# Properties predicted by machine learning for real and hypothetical materials

We ran ML-r2SCAN+rVV10 with HSE06 band edges on Fm-3m CaS(100) on Cmc21 HfGeTe4(010) and found that its conduction band offset E<sub>c</sub>(CaS) − E<sub>c</sub>(HfGeTe<sub>4</sub>) is 1.78 eV.

We ran ML-r2SCAN shifted to the HSE06 gap on Ag<sub>4</sub>CdP<sub>12</sub> (P2<sub>1</sub>/c) and found that its direct absorption edge (α = 10 μm⁻¹) is 2.23 eV.

When SrNiFeGaO<sub>5</sub> (P-1) is calculated with ML-r2SCAN+U, the saturation magnetisation μ_0M_s is 0.002 T.

We ran ML-r2SCAN+rVV10 on NbCr<sub>2</sub>In<sub>8</sub>As<sub>7</sub>N<sub>3</sub> (Pmmm) and found that its net magnetic moment μ is 0.001 Bohr magnetons per atom.